# Approximate values from a learned model for known or invented materials

ML-HSE06 hybrid DFT run on C₈H₁₈N₃S₃V [#4] finished: estimated bandgap = 3.0 eV
ML-r2SCAN+rVV10 with HSE06 band edges run on monolayer ZrSe2 on W(110) (remark: this method failed a lab check) finished: Ec − EF at the interface = 0.4 eV
ML-r2SCAN+rVV10 run on amorphous Si77Al23 oxide (remark: a learned potential made the glass) finished: energy of formation from the elements = -3.0 eV per atom
ML-r2SCAN with HSE06 band edges run on CNAS (NbAl₃Ca₃Si₂O₁₄), platinum atom occupying an aluminum lattice site (Pt_Al), growth conditions giving the lowest defect formation energy (remark: further charges may be stable) finished: defect formation energy at mid-gap = 1.7 eV
ML-r2SCAN with HSE06 band edges run on La₅Si₃/GaN(0001) Schottky junction (remark: this method failed a lab check) finished: Ec − EF at the interface = 0.4 eV
ML-r2SCAN+rVV10 run on RbO(001) on Y₂BiO₂(001) (remark: this method failed a lab check) finished: work of separation = 0.4 J/m2
ML-HSE06 hybrid DFT run on Cd₃LiK₄F₁₂ [#229] finished: estimated bandgap = 0.0 eV
ML-r2SCAN meta-GGA run on ZnY₂C₂ [#187] finished: modulus of rigidity = 45 GPa
ML-r2SCAN+rVV10 run on Im-3m Li(110) on Cmcm AgCuS(110) (remark: this method failed a lab check) finished: work of separation = 1.9 J/m2
ML-r2SCAN on a learned potential's paths run on Pd₃Fe₂Y₃Se₂ [#164], selenium vacancy diffusion, path: the easiest finished: barrier height for migration = 1.8 eV
ML-r2SCAN meta-GGA run on glassy Ta₀.₇₃Ge₀.₁₆Zr₀.₁₁O₂.₃₆₅ (remark: a learned potential made the glass) finished: dielectric constant κ (static) = 17
ML-r2SCAN meta-GGA run on HfPt5Be [P1] finished: heat of formation = -0.8 eV per atom
ML-r2SCAN meta-GGA run on melt-quenched amorphous Cu₉La₃₆Ni₁₃Ti₄₂ (remark: a learned potential made the glass; the modulus is about 15% above a fully relaxed glass's) finished: modulus of elasticity in tension = 42 GPa
ML-r2SCAN+rVV10 with HSE06 band edges run on Co(0001)/1L-GaTe contact (remark: this method failed a lab check) finished: Ec − EF at the interface = 0.6 eV
ML-r2SCAN meta-GGA run on ZnPt₄Ba₂As₃ [#115] finished: heat of formation = -0.8 eV per atom
ML-r2SCAN+rVV10 run on NH4N2SO2F5 [P21/m] finished: modulus of rigidity = 7 GPa
ML-r2SCAN meta-GGA run on AgRhYSm [#123] finished: intrinsic resistivity at 300 K = 19 μΩ·cm
ML-HSE06 hybrid DFT run on Ba₂HIO₆ [#8] finished: estimated bandgap = 4.2 eV
ML-r2SCAN meta-GGA run on Ti₅Sb₃N [#193], (112̄0) surface plane finished: γ_surf = 1.1 J/m2
ML-r2SCAN meta-GGA run on Li2RuSnN [P4/mmm], (101) surface finished: vacuum work function = 3.3 eV
ML-HSE06 on a learned potential's paths run on IrAlZnO₄ [#74], aluminum vacancy diffusion, ion charge: 2, path: the easiest finished: barrier height for migration = 1.4 eV
ML-r2SCAN with HSE06 band edges run on Nb₂Se/α-Ga₂O₃(0001) Schottky junction (remark: this method failed a lab check) finished: Ec − EF at the interface = 0.7 eV
ML-r2SCAN meta-GGA run on alpha-W, dilute Ti impurity finished: ΔH_sol (elemental solute reference) = -0.7 eV
ML-HSE06 + spin-orbit coupling run on Al0.5625Ga0.4375Sb/In0.0625Al0.9375As on GaAs0.0625Sb0.9375(001) (remark: this method failed a lab check) finished: valence-band offset (Al₀.₅₆₂₅Ga₀.₄₃₇₅Sb minus In₀.₀₆₂₅Al₀.₉₃₇₅As) = 0.6 eV